{"compound": "Tc impurity in Cu at T = 550 K", "method": "ML-DFT-r2SCAN", "free energy of segregation to grain boundaries [eV]": -0.30}
{"compound": "Br impurity in Rh at T = 600 K", "method": "ML-DFT-r2SCAN", "free energy of segregation to grain boundaries [eV]": -1.40}
{"compound": "Te impurity in Cu at T = 700 K", "method": "ML-DFT-r2SCAN", "free energy of segregation to grain boundaries [eV]": -0.93}
{"compound": "Ba impurity in Cu at T = 900 K", "method": "ML-DFT-r2SCAN", "free energy of segregation to grain boundaries [eV]": -2.25}